1. film of Y on O-terminated diamond(100): ML-r2SCAN γ_int -7.06 J/m²